Estimated by a model fitted to DFT

Crystal  Method  Remark  Work of separation [J/m²]
Cs2O (0001)/ferroelectric orthorhombic ZrO2 (100) interface  estimated r2SCAN+rVV10  -  0.48
TaSi2 (10-10)/Nd (0001) interface  estimated r2SCAN+rVV10  -  3.11
LaRh (001)/Y2C3 (100) interface  estimated r2SCAN+rVV10  -  2.14
Ba (110) bonded to SrMoO4 (112)  estimated r2SCAN+rVV10  this method failed a lab check: a work of adhesion's change between two substrates  0.98
Cu2SnTe3 (010)/Co2B (211) interface  estimated r2SCAN+rVV10  -  1.81
Cr3C (001)/TiSi2 (010) (Cmcm) interface  estimated r2SCAN+rVV10  -  5.02
Fm-3m YB12(110) on P-3m1 CaMg2Sb2(10-11)  estimated r2SCAN+rVV10  this method failed a lab check: work of separation  1.61
P-31m Ta2N(10-10) on R-3c TeO3(01-12)  estimated r2SCAN+rVV10  this method failed a lab check: work of separation  7.59
R-3m Bi3Se4(0001) on Cmcm ZrGe2(010)  estimated r2SCAN+rVV10  -  1.5
ScAl3 (110)/Cr3C2 (100) interface  estimated r2SCAN+rVV10  -  3.55
FeS2 (100)/WO3 (001) interface  estimated r2SCAN+rVV10  -  0.99
Fm-3m CaS(100) on R-3m Al4C3(0001)  estimated r2SCAN+rVV10  -  0.58
Zn (0001)/Sr4P2O (001) interface  estimated r2SCAN+rVV10  this method failed a lab check: work of separation  1.12
P41212 Ti5Si4(101) on F-43m BAs(100)  estimated r2SCAN+rVV10  this method failed a lab check: work of separation  2.91
CaF2 (110)/Ba2SnO4 (001) interface  estimated r2SCAN+rVV10  -  0.53
Ni5Ge3 (110)/Zr (10-11) interface  estimated r2SCAN+rVV10  -  4.21
Ir (100)/La2O2S (0001) interface  estimated r2SCAN+rVV10  this method failed a lab check: work of separation  1.64
Rh (001) bonded to Ta3N5 (110)  estimated r2SCAN+rVV10  this method failed its lab check  2.48
Pm-3n Mo3Ge(100) on Fm-3m Cs2TeBr6(100)  estimated r2SCAN+rVV10  this method failed a lab check: work of separation  0.52
R32 Ni3Se2(10-11) on Im-3 IrP3(100)  estimated r2SCAN+rVV10  this method failed a lab check: work of separation  1.52
R-3m Ti5Al2C3(0001) on F-43m GaAs(111)B  estimated r2SCAN+rVV10  this method failed a lab check: work of separation  3.65
Fm-3m NdTe(100) on P-3m1 MgCl2(0001)  estimated r2SCAN+rVV10  this method failed a lab check: work of separation  0.2
Pt2Si (101)/CsGeI3 (11-20) interface  estimated r2SCAN+rVV10  this method failed a lab check: work of separation  0.77
Pm-3m MgAu(111) on Fm-3m Ni(100)  estimated r2SCAN+rVV10  -  2.98